Cd3(BO3)(PO4) (Pna21), at 300 K | ML-r2SCAN | median heat-carrier MFP: 16.3 nm
Ba₆SrMo₂Pt₂PbO₁₈ (Pmm2, #25), 300 K | ML-r2SCAN+U | median heat-carrier MFP: 5.4 nm
GeSeO (P2₁/c, #14), 300 K | ML-r2SCAN+rVV10 | median heat-carrier MFP: 11.8 nm
ScSiTe₃ (P3̄1m, #162), 300 K | ML-r2SCAN+rVV10 | median heat-carrier MFP: 66 nm
SrNdAl₃O₇ (Cmm2, #35), 300 K | ML-r2SCAN | median heat-carrier MFP: 29.8 nm
K₅La₄Si₄O₁₆F (I4̄, #82), 300 K | ML-r2SCAN | median heat-carrier MFP: 23.4 nm
ScDyCO (R3̄m, #166), 300 K | ML-r2SCAN | median heat-carrier MFP: 42 nm
Ra₂TlVO₆ (P6₃/mmc, #194), 300 K | ML-r2SCAN+U | median heat-carrier MFP: 5.9 nm